compound; functional; remark; electron barrier from the first layer into the second [eV]
AgTaO3/La0.5Y0.5ScO3 on LSAT(001); an ML model of a dielectric-dependent hybrid with spin–orbit coupling; this method failed a lab check; 2.57
BaTi0.75Ge0.25O3/NaNbO3 on NaNbO3(001); an ML model of a dielectric-dependent hybrid with spin–orbit coupling; this method failed a lab check; -0.26
PbTiO3/LaAl0.5Sc0.5O3 on NaNbO3(001); an ML model of a dielectric-dependent hybrid with spin–orbit coupling; this method failed a lab check; 2.81
junction between La0.5Bi0.5AlO3 and CaTiO3, (001) orientation, at the in-plane lattice constant of KTa0.5Nb0.5O3; an ML model of a dielectric-dependent hybrid with spin–orbit coupling; this method failed a lab check; -0.53
junction between PbSnO3 and SrZrO3, (001) orientation, at the in-plane lattice constant of SrHfO3; an ML model of a dielectric-dependent hybrid with spin–orbit coupling; this method failed a lab check; 1.94
β-Al1.5In0.5O3/β-Al0.75Ga1.25O3 on β-AlGaO3(−201); an ML model of a dielectric-dependent hybrid with spin–orbit coupling; this method failed a lab check; -0.31
KTa0.5Sb0.5O3/SrTiO3 on Sr0.5Pb0.5Sn0.75Ti0.25O3(001); an ML model of a dielectric-dependent hybrid with spin–orbit coupling; this method failed a lab check; -0.87
junction between SrZrO3 and KTaO3, (001) orientation, at the in-plane lattice constant of PbHfO3; an ML model of a dielectric-dependent hybrid with spin–orbit coupling; this method failed a lab check; -1.88
junction between La0.5Bi0.5LuO3 and Na0.5Ag0.5TaO3, (001) orientation, at the in-plane lattice constant of BaTiO3; an ML model of a dielectric-dependent hybrid with spin–orbit coupling; this method failed a lab check; -0.94
junction between Ba0.5Ca0.5HfO3 and AgTaO3, (001) orientation, at the in-plane lattice constant of PrScO3; an ML model of a dielectric-dependent hybrid with spin–orbit coupling; this method failed a lab check; -1.83
junction between BaSn0.25Ti0.75O3 and LaSc0.75Lu0.25O3, (001) orientation, at the in-plane lattice constant of BaTiO3; an ML model of a dielectric-dependent hybrid with spin–orbit coupling; this method failed a lab check; 2.99
junction between SrSnO3 and K0.5Ag0.5Ta0.75Sb0.25O3, (001) orientation, at the in-plane lattice constant of LaAl0.5Ga0.5O3; an ML model of a dielectric-dependent hybrid with spin–orbit coupling; this method failed a lab check; -0.38
junction between KTa0.5Nb0.5O3 and Ba0.5Sr0.5Sn0.25Ti0.75O3, (001) orientation, at the in-plane lattice constant of Ba0.5Sr0.5Sn0.25Ge0.75O3; an ML model of a dielectric-dependent hybrid with spin–orbit coupling; this method failed a lab check; 0.40
junction between Ca0.5Pb0.5TiO3 and Ba0.5Sr0.5Sn0.5Ti0.5O3, (001) orientation, at the in-plane lattice constant of LSAT; an ML model of a dielectric-dependent hybrid with spin–orbit coupling; this method failed a lab check; 1.28
junction between Na0.5Ag0.5SbO3 and LaAl0.25Sc0.75O3, (001) orientation, at the in-plane lattice constant of SrZr0.25Ti0.75O3; an ML model of a dielectric-dependent hybrid with spin–orbit coupling; this method failed a lab check; 3.95
junction between β-Al0.5Ga1.5O3 and β-AlIn0.5Ga0.5O3, (−201) orientation, at the in-plane lattice constant of β-Ga2O3; an ML model of a dielectric-dependent hybrid with spin–orbit coupling; this method failed a lab check; -0.04